hexagonal CaMn2Ni3 (No. 191) by ML-r2SCAN meta-GGA → D_calc 6.1 g/cm3
monoclinic SrH2Te2O8 (No. 14) by ML-r²SCAN with spin–orbit coupling → r2SCAN band gap with spin-orbit coupling 3.1 eV